# ML estimates for materials that may not exist (not simulated directly)

formula; space group; theory; bulk modulus (K) [GPa]
Cu6FeCoSe8; F-43m; ML-r²SCAN; 61
BaLaNpSe4Sr; Cm; ML-r2SCAN+rVV10; 55